Learned estimates of DFT results for real and hypothetical materials.

La5Ag4Au [P4/mmm] by ML-r2SCAN => interband ε2 (1.5 eV) 14.4
TiZr2 [Fd-3m] by ML-r2SCAN => isochoric specific heat at 298 K 0.307 J/(g K)